Estimated by a model fitted to DFT

ML-predicted DFT-HSE06 gives the Li_Al–Mg_Al center in corundum (Al2O3) a pairing energy (isolated defects minus complex) for (Li_Al-Mg_Al)′′′ formed from Li_Al′′ + Mg_Al′ of -0.99 eV.
surrogate DFT-HSE06 gives interstitial C next to interstitial Na in diamond cubic Si in Fd-3m a pairing energy (isolated defects minus complex) for Fermi level at the conduction band minimum of 1.12 eV.